Neural-network predictions for real and hypothetical materials:

Formula & Space group & Functional & Predicted band gap [eV] \\
\hline
Ca15PoS14 & P-3m1 & ML-hybrid DFT (HSE06) & 1.70 \\
Ba$_3$CaSe$_4$ & No. 13 & ML-hybrid DFT (HSE06) & 2.82 \\
CsGd$_2$CuS$_4$ & No. 63 & ML-hybrid DFT (HSE06) & 1.90 \\
rubidium fluoride (RbF) & No. 221 & ML-hybrid DFT (HSE06) & 8.14 \\
C$_4$H$_6$ClN$_3$Zn & No. 14 & ML-hybrid DFT (HSE06) & 6.34 \\
PtGeS$_4$ & No. 156 & ML-hybrid DFT (HSE06) & 1.48 \\
Tl2SrTe2 & P-3m1 & ML-G0W0 with spin-orbit coupling & 1.58 \\
NaTiSn3 & Pnma & ML-HSE06+D3 & 0.00 \\
PdIn$_2$Se$_4$ & No. 124 & ML-hybrid DFT (HSE06) & 1.62 \\
ThSiS$_4$ & No. 142 & ML-DD-RSH-CAM with spin-orbit coupling & 3.64 \\
Fr$_2$LiTlCl$_6$ & No. 225 & ML-hybrid DFT (HSE06) & 2.79 \\
K$_2$PdCl$_3$F & No. 38 & ML-hybrid DFT (HSE06) & 3.04 \\
Ba$_2$Y$_6$O$_{11}$ & No. 13 & ML-hybrid DFT (HSE06) & 4.97 \\
Cs2AsH & Cmcm & ML-hybrid DFT (HSE06) & 1.61 \\
Li$_7$Cu(SO$_4$)$_4$·4H$_2$O & No. 1 & ML-PBE0 & 5.46 \\
PbPuO4 & Pnna & an ML model of an optimally tuned hybrid with spin-orbit coupling & 2.35 \\
K$_2$UPuS$_4$ & No. 58 & ML-hybrid DFT (HSE06) & 0.73 \\
C18H10Cr2O6 & P-1 & ML-hybrid DFT (HSE06) & 3.41 \\
LaAgMgP$_2$ & No. 10 & ML-G0W0 with spin-orbit coupling & 1.18 \\
Ca$_2$NiRhN$_2$ & No. 47 & ML-hybrid DFT (HSE06) & 0.00 \\
lanthanum yttrium oxide (LaYO$_3$) & No. 74 & ML-hybrid DFT (HSE06) & 5.53 \\
TiZrSi2 & P21/m & ML-hybrid DFT (HSE06) & 0.00 \\
C$_3$F$_5$P$_5$O$_3$Tl & No. 9 & ML-hybrid DFT (HSE06) & 4.58 \\
C$_{24}$H$_{36}$F$_3$PO$_2$ & No. 1 & ML-hybrid DFT (HSE06) & 5.30 \\
BiCuSe$_2$ & No. 12 & ML-hybrid DFT (HSE06) & 0.79 \\
AgFeSeO$_4$ & No. 74 & ML-hybrid DFT (HSE06) & 2.38 \\
K$_3$V$_2$MoS$_8$ & No. 164 & ML-hybrid DFT (HSE06) & 1.32 \\
Y8Nb3Fe4BiO28 & P-4m2 & ML-hybrid DFT (HSE06) & 2.43 \\
Ca2ZnWO6 & Fm-3m & ML-hybrid DFT (HSE06) & 4.33 \\
CsLi$_2$LaI$_6$ & No. 148 & ML-hybrid DFT (HSE06) & 4.38 \\
Sr$_4$Zr$_3$TiO$_{12}$ & No. 123 & ML-G0W0 with spin-orbit coupling & 4.30 \\
Al$_7$Zn$_4$GaSe$_{16}$ & No. 9 & ML-HSE06+D3 & 2.78 \\